Estimated by a model fitted to DFT

Formula  Functional  Remark  Result
Fm-3m PbS(111) on P63mc CdSe(0001)A  ML-r2SCAN+rVV10  -  interface separation energy 0.52 J/m^2
Im-3m Na(110) on R3m InSe(0001)  ML-r2SCAN+rVV10  this method failed a lab check: work of separation  interface separation energy 0.6 J/m^2
cubic LaPd3(111) on top of cubic NbO(100)  ML-r2SCAN+rVV10  -  interface separation energy 2.91 J/m^2
L12 CuAu3(111) on top of hexagonal Zr(10-11)  ML-r2SCAN+rVV10  -  interface separation energy 3.69 J/m^2
P4/mmm MnPt(001) on Fm-3m MgSe(100)  ML-r2SCAN+rVV10  this method failed a lab check: work of separation  interface separation energy 1.6 J/m^2
Na(110)/N-ended MoN(11−20)  ML-r2SCAN+rVV10  this method has passed no lab check, and failed one on pairs that react  work of interfacial separation per unit area 1.49 J/m^2
cubic HfB12(110) on top of trigonal Se(10-10)  ML-r2SCAN+rVV10  this method failed a lab check: work of separation  interface separation energy 2.01 J/m^2
cubic Ba2MgWO6(110) on top of rutile CoF2(100)  ML-r2SCAN+rVV10  -  interface separation energy 1.59 J/m^2
Pm-3m TmAu(111) on Pm-3m YPt3(110)  ML-r2SCAN+rVV10  -  interface separation energy 4.2 J/m^2
rhombohedral RbHoO2(10-11) on top of tetragonal Sr3Ti2O7(001)  ML-r2SCAN+rVV10  -  interface separation energy 0.48 J/m^2
trigonal MgAl2C2(0001) on top of cubic MgAl2O4(111)  ML-r2SCAN+rVV10  -  interface separation energy 2.02 J/m^2
CaCu5-type ThIr5(10-10) on top of cubic NbC(100)  ML-r2SCAN+rVV10  -  interface separation energy 3.08 J/m^2
cubic Ni3Ge(111) on top of rhombohedral PdCoO2(0001)  ML-r2SCAN+rVV10  -  interface separation energy 4.49 J/m^2
orthorhombic TiSi(110) on top of tetragonal HfSiS(001)  ML-r2SCAN+rVV10  -  interface separation energy 0.82 J/m^2
cubic YbHg(110) on top of monoclinic ZnWO4(010)  ML-r2SCAN+rVV10  this method failed a lab check: work of separation  interface separation energy 1.72 J/m^2
L12 ThRh3(111) on top of hexagonal GaN(11-20)  ML-r2SCAN+rVV10  this method failed a lab check: work of separation  interface separation energy 2.53 J/m^2